Estimated by a model fitted to DFT

wurtzite GaN (P63mc), C at an interstitial site immediately neighbouring S occupying one N site by ML-predicted HSE06 (remark: shallow levels aren't counted) → transition level for +1/0 relative to the VBM 2.24 eV
HfZrO4 (Pc), one B atom in place of a host Hf atom and Sr occupying one Zr site on neighbouring sites, an ordered alloy by ML-HSE06 (remark: shallow levels aren't counted) → thermodynamic charge transition level (-1/-3) from the valence band 1.89 eV
alpha-Al2O3 (R-3c), nearest-neighbor pair of a Ni_i interstitial and substitutional lanthanum on the aluminum sublattice by ML-estimated HSE06 (remark: shallow levels aren't counted) → location of ε(+2/+1) above the valence band edge 2.95 eV
monoclinic HfO2, Fe at an interstitial site paired with the La-on-Hf substitution at nearest-neighbour distance by ML-estimated HSE06 (remark: shallow levels aren't counted) → transition level above valence band (-2/-3) 5.64 eV
InGaZnO4 (P2/m), yttrium substituting for gallium next to a manganese atom at an interstitial site, an ordered alloy by surrogate HSE06 (remark: shallow levels aren't counted) → ε(+2/+1) − E_V 2.12 eV
alpha-quartz SiO2 (P3221), As substituting for Si immediately neighbouring an extra Li atom between lattice sites by ML-estimated HSE06 (remark: shallow levels aren't counted) → ε(+1/0) referenced to the valence band edge 2.85 eV
bixbyite Y2O3, Ag on Y's site next to P on Y's site by surrogate HSE06 (remark: shallow levels aren't counted) → (+2/+1) level measured from the valence band maximum 0.98 eV
β-Ga2O3, 1NN complex of the Na_Ga substitutional defect with one In atom in place of a host Ga atom by ML-estimated HSE06 (remark: shallow levels aren't counted) → transition level above valence band (-1/-2) 1.39 eV
diamond cubic Si (Fd-3m), Bi_Si substitutional defect next to interstitial Li by surrogate HSE06 (remark: shallow levels aren't counted) → +1/0 charge-state transition energy above the VBM 0.94 eV
zinc-blende SiGe (F-43m), O_Si-Sn_Ge pair, an ordered alloy by ML-estimated HSE06 (remark: shallow levels aren't counted) → ε(+2/+1) − E_V 0.11 eV
monoclinic ZrO2 (P21/c), one Cu atom in an interstitial position with the Cu_i defect as its nearest neighbour by surrogate HSE06 (remark: shallow levels aren't counted) → transition level above valence band (+3/+2) 2.18 eV
A-La2O3, N on O's site next to Te on O's site by ML-predicted HSE06 (remark: shallow levels aren't counted) → +3/+1 ionization level above the VBM 2.04 eV
rutile SnO2, one Fe atom in place of a host Sn atom in the first coordination shell of P occupying one O site by ML-HSE06 (remark: shallow levels aren't counted) → transition level above valence band (0/-1) 2.55 eV
4H-SiC (P63mc), Ag on Si's site next to As on Si's site by ML-predicted HSE06 (remark: shallow levels aren't counted) → +1/0 charge-state transition energy above the VBM 0.52 eV
zinc-blende GaAs, Ta occupying one Ga site directly beside the C_As substitutional defect by surrogate HSE06 (remark: shallow levels aren't counted) → transition level above valence band (+1/0) 0.89 eV
BN (F-43m), Cd on B's site next to interstitial Cl by ML-HSE06 (remark: shallow levels aren't counted) → transition level above valence band (+1/0) 0.48 eV
orthorhombic Si2N2O, nearest-neighbor pair of a C interstitial and Mg substituting for Si by ML-estimated HSE06 (remark: shallow levels aren't counted) → (+2/+1) level measured from the valence band maximum 0.33 eV
tetragonal SrTiO3, nearest-neighbor pair of C replacing a Ti atom and C at a Ti site by ML-HSE06 (remark: shallow levels aren't counted) → transition level above valence band (0/-2) 3.3 eV